crystal	symmetry	case	theory	remark	result
Pb (001) bonded to LiF (001)	-	-	ML-r2SCAN+rVV10 with HSE06 band edges	-	electron barrier 6.08 eV
Cu3La2PtSn4	No. 115	-	ML-r2SCAN	-	plasma frequency 4.54 eV
Ni2O9Sc4Zn	No. 2	oxygen vacancy (V_O) diffusion, ion charge: -2, path: the easiest	ML-HSE06 on a learned potential's paths	-	migration barrier 0.94 eV
amorphous Nb57Si25La18 oxide	-	-	ML-r2SCAN+rVV10	a learned potential made the glass	Young's modulus 68 GPa